| Formula | Functional | Interfacial energy [J m⁻²] |
|---|---|---|
| Y5Si3 on Cd2SeTe(110) | ML-r²SCAN | -1.20 |
| YGa6 on ZnO(000-1) | ML-r²SCAN | -1.23 |
| Ni2Ga3/aluminum nitride (10-10) stack | ML-r²SCAN | 2.26 |
| ruthenium diboride/zinc sulfide (110) stack | ML-r²SCAN | 1.73 |
| PtSb/germanium (111) stack | ML-r²SCAN | 0.25 |
| zirconium digermanide/germanium (001) stack | ML-r²SCAN | 0.97 |
| europium/3C-SiC (110) stack | ML-r²SCAN | 1.16 |
| diyttrium carbide/diamond (110) stack | ML-r²SCAN | 3.45 |
| Zr5Ge3/InAlP2 (001) stack | ML-r²SCAN | -0.17 |
| HfSn/AlGaAs2 (110) stack | ML-r²SCAN | 0.42 |
| Ti2Ga/zinc telluride (001) stack | ML-r²SCAN | 0.62 |
| RhSn2/O-terminated diamond (001) stack | ML-r²SCAN | -1.38 |
| MgLa/c-BN (001) stack | ML-r²SCAN | 2.41 |
| IrO2 on AlN(000-1) | ML-r²SCAN | -3.77 |
| dimolybdenum boride/indium arsenide (110) stack | ML-r²SCAN | 1.64 |
| V2Ga5/aluminum antimonide (110) stack | ML-r²SCAN | 1.13 |